Estimates for ideal, clean interfaces

[ML-predicted r2SCAN+rVV10] FeNi3 (110)/CoCr2O4 (110) (remark: this method failed a lab check: work of separation): work of separation = 1.8 J/m^2
[ML-predicted r2SCAN+rVV10] RbTmO2 (0001)/NaLuS2 (0001): work of separation = 1.2 J/m^2
[ML-predicted r2SCAN+rVV10] cubic TaN (100)/Mg2SiO4 (100) (remark: this method failed a lab check: work of separation): work of separation = 1.4 J/m^2
[ML-predicted r2SCAN+rVV10] Zr (0001) on HfSi2 (101) (C49 type) (remark: this method has passed no lab check, and failed one on pairs that react): work of separation = 3.46 J/m^2
[ML-predicted r2SCAN+rVV10] P63/mmc Hf(10-11) on P-3m1 PtSe2(0001): work of separation = 2.39 J/m^2
[ML-predicted r2SCAN+rVV10] WC (11-20)/AlF3 (10-14) (remark: this method failed a lab check: work of separation): work of separation = 1.42 J/m^2
[ML-predicted r2SCAN+rVV10] Au (111) on LaPO4 (010) (monazite type) (remark: this method failed a lab check: a work of adhesion's change between two substrates): work of separation = 0.53 J/m^2
[ML-predicted r2SCAN+rVV10] Ti2GaN (0001)/Ba2Nb5O9 (001): work of separation = 2.48 J/m^2
[ML-predicted r2SCAN+rVV10] Pm-3m CoGa(110) on P63/mmc Cr2AlC(10-10): work of separation = 2.47 J/m^2
[ML-predicted r2SCAN+rVV10] ThTe (110)/Ge (110) (remark: this method failed a lab check: work of separation): work of separation = 2.04 J/m^2
[ML-predicted r2SCAN+rVV10] P6222 TaGe2(10-10) on Pm-3m Ca3BiN(110) (remark: this method failed a lab check: work of separation): work of separation = 2.42 J/m^2
[ML-predicted r2SCAN+rVV10] HfMo2 (110)/GdGaO3 (001) (remark: this method failed a lab check: work of separation): work of separation = 3.16 J/m^2